A fitted model's guesses.

With ML-DFT (r2SCAN), we obtain for crystalline Zr₃NbN₄/a-HfO₂, interfacial oxygen 2 nm⁻² (remark: a learned potential made the glass; this method failed a lab check) an effective work function of 4.0 eV.